ML estimates (not calculations).

ML-r2SCAN+rVV10 with HSE06 band edges run on film of fluorite CaF₂(110) on tetragonal Ca₂ZnN₂(001), fit 2 finished: valence offset (film less substrate) = -6.2 eV
ML-r2SCAN+rVV10 with HSE06 band edges run on film of SiC(100) (F4̄3m) on orthorhombic Sb₂Se₃(100) finished: valence offset (film less substrate) = -1.0 eV
ML-r2SCAN+rVV10 with HSE06 band edges run on film of orthorhombic FeSe₂(101) on tetragonal BaSrTi₂O₆(110) [perovskite (100)] finished: valence offset (film less substrate) = 1.3 eV
ML-r2SCAN+rVV10 with HSE06 band edges run on film of zinc-blende ZnTe(110) on anti-Ruddlesden–Popper Ca₄Bi₂O(001) finished: valence offset (film less substrate) = -1.2 eV
ML-r2SCAN+rVV10 with HSE06 band edges run on film of InSe(0001) (P6₃/mmc) on antiperovskite Sr₃BiN(110) finished: valence offset (film less substrate) = -1.4 eV
ML-r2SCAN+rVV10 with HSE06 band edges run on film of tetragonal TeO₂(101) on cubic ScNiSb(110) finished: valence offset (film less substrate) = -2.9 eV
ML-r2SCAN+rVV10 with HSE06 band edges run on film of perovskite LaLuO₃(100) on tetragonal Bi₂O₂Te(112) finished: valence offset (film less substrate) = -2.3 eV
ML-r2SCAN+rVV10 with HSE06 band edges run on film of orthorhombic Ca₃SiO(001) on orthorhombic GeSe(100) finished: valence offset (film less substrate) = 1.2 eV
ML-r2SCAN+rVV10 with HSE06 band edges run on film of cubic CsBr(110) on cubic InSb(110) finished: valence offset (film less substrate) = -2.8 eV
ML-r2SCAN+rVV10 with HSE06 band edges run on Fdd2 Au2O3(110) on Fm-3m MgO(100) finished: valence offset (film less substrate) = 0.7 eV
ML-r2SCAN+rVV10 with HSE06 band edges run on film of trigonal GeO₂(101̄1) on cubic ZnS(110) finished: valence offset (film less substrate) = -2.3 eV
ML-r2SCAN+rVV10 with HSE06 band edges run on film of trigonal BaMg₂As₂(0001) on trigonal HfSe₂(0001) finished: valence offset (film less substrate) = 0.7 eV
ML-r2SCAN+rVV10 with HSE06 band edges run on P4/nmm LaOF(101) on Fddd BaAu2P4(011) finished: valence offset (film less substrate) = -2.8 eV
ML-r2SCAN+rVV10 with HSE06 band edges run on film of cubic BAs(110) on rhombohedral Bi₂Te₂S(0001) finished: valence offset (film less substrate) = 0.1 eV
ML-r2SCAN+rVV10 with HSE06 band edges run on film of tetragonal CuGaS₂(110) on hexagonal MoTe₂(0001), fit 2 finished: valence offset (film less substrate) = -0.7 eV
ML-r2SCAN+rVV10 with HSE06 band edges run on film of hexagonal Na₃Sb(0001) on cubic AlP(110) finished: valence offset (film less substrate) = 1.6 eV
ML-r2SCAN+rVV10 with HSE06 band edges run on film of monoclinic Al₂O₃(100) on cubic Si(100) finished: valence offset (film less substrate) = -3.9 eV
ML-r2SCAN+rVV10 with HSE06 band edges run on film of wurtz-stannite Cu₂ZnSiS₄(010) on orthorhombic Bi₂GeO₅(100) finished: valence offset (film less substrate) = 2.3 eV
ML-r2SCAN+rVV10 with HSE06 band edges run on film of hexagonal AlN(0001)B on tetragonal Sr₂ZnN₂(110), fit 3 finished: valence offset (film less substrate) = -1.1 eV
ML-r2SCAN+rVV10 with HSE06 band edges run on Fm-3m MgSe(100) on Pnma Ca2Ge(001), fit 3 finished: valence offset (film less substrate) = -2.4 eV
ML-r2SCAN+rVV10 with HSE06 band edges run on R-3 BiI3(0001) on Fm-3m Na2Se(111) finished: valence offset (film less substrate) = -1.8 eV
ML-r2SCAN+rVV10 with HSE06 band edges run on R-3 La4Ti3O12(0001) on Pm-3m Sr3BiN(110) finished: valence offset (film less substrate) = -4.1 eV
ML-r2SCAN+rVV10 with HSE06 band edges run on Fd-3m ZnAl2S4(110) on R-3c PrAlO3(11-20) (remark: 4f levels left out) finished: valence offset (film less substrate) = 1.3 eV
ML-r2SCAN+rVV10 with HSE06 band edges run on film of tetragonal MgSiAs₂(001) on orthorhombic ZnGeN₂(010) finished: valence offset (film less substrate) = 1.5 eV